Estimated by a model fitted to DFT

Calculations on a complex of a Ti_Hf substitution and a Fe atom at an interstitial site in monoclinic HfO2 with ML-predicted HSE06 (remark: shallow levels aren't counted) yield a +1/0 level, VBM-referenced of 3.32 eV.

Calculations on interstitially diffusing W in charge state +4 in SiC [P63mc] (4H) with surrogate HSE06 yield a migration barrier of 2.4 eV.

Calculations on F on Si's site next to Se on Si's site in silicon with estimated HSE06 yield a complex binding energy, F_Si(0) + Se_Si(0) → F_Si–Se_Si(0) of 2.7 eV.

With ML-estimated HSE06, we obtain for K on Hf's site next to Re on Zr's site in Hf0.5Zr0.5O2 in hafnia's polar orthorhombic form, with Hf and Zr in alternate (001) planes a complex binding energy for total charge -2 of 0.76 eV.

With surrogate HSE06, we obtain for a single Si atom replacing Al adjacent to the Na interstitial in wurtzite AlN [P63mc] a neutral binding energy of 1.59 eV.

Calculations on a nearest-neighbor pair of a Cl atom at an interstitial site and Fe replacing a Be atom in wurtzite BeO [P63mc] with ML-estimated HSE06 (remark: shallow levels aren't counted) yield a -1/-2 level below the conduction band minimum of 1.35 eV.

With ML-estimated HSE06, we obtain for Cl on O's site next to Si on O's site in monoclinic Ga2O3 (remark: shallow levels aren't counted) a +3/+1 transition level relative to the CBM (downward) of 2.02 eV.

Calculations on a nearest-neighbor pair of Fe at a Ge site and Cu on the Ge site in rutile GeO2 with ML-estimated HSE06 yield a binding energy associated with Cu_Ge(-1) + Fe_Ge(0) → Cu_Ge–Fe_Ge(-1) of 0.82 eV.

With ML-predicted HSE06, we obtain for a complex of substitutional K on the Al site and F at an interstitial site at nearest-neighbour separation in θ-Al2O3 (remark: shallow levels aren't counted) a +1/0 level relative to the VBM of 0.81 eV.

With ML-HSE06, we obtain for the Ag_Ti-F_O complex in rutile TiO2 (remark: shallow levels aren't counted) a location of ε(+2/+1) above the valence band edge of 0.22 eV.

With estimated HSE06, we obtain for As on Ga's site next to interstitial N in alpha-GaN a binding energy at E_F = the valence band's top of -1.51 eV.